Estimates for ideal, clean interfaces

At the surrogate r²SCAN+rVV10 level, I-42d CuAlS2(110) deposited on R-3c PrAlO3(10-14) shows a work per unit area to separate the interface into two free surfaces of 1.06 J/m^2.
At the surrogate r²SCAN+rVV10 level, I4/mmm NbGa3(101) deposited on Fm-3m Fe3Si(100) shows a work per unit area to separate the interface into two free surfaces of 3.75 J/m^2.
At the surrogate r²SCAN+rVV10 level, I41/amd Zr9S2(001) deposited on Pm-3m Ni3Si(100) shows a work per unit area to separate the interface into two free surfaces of 4.58 J/m^2.
At the surrogate r²SCAN+rVV10 level, Pa-3 CuS2(100) deposited on I4/mmm SnF4(001) (remark: this method failed a lab check: work of separation) shows a work per unit area to separate the interface into two free surfaces of 0.36 J/m^2.
According to surrogate r²SCAN+rVV10, Cmc21 WP2(010) deposited on Im-3m Na(110) has a work per unit area to separate the interface into two free surfaces of 1.44 J/m^2.
According to surrogate r²SCAN+rVV10, P63/mmc Dy(0001) on Fm-3m PtSn2(110) has a work per unit area to separate the interface into two free surfaces of 2.62 J/m^2.
According to surrogate r²SCAN+rVV10, Pm-3n Mo3Si(100) deposited on Pna21 MgGeN2(100) (remark: this method failed a lab check: work of separation) has a work per unit area to separate the interface into two free surfaces of 2.38 J/m^2.
According to surrogate r²SCAN+rVV10, Fm-3m Au(110) deposited on Pmmn Cu3Ge(001) has a work per unit area to separate the interface into two free surfaces of 2.63 J/m^2.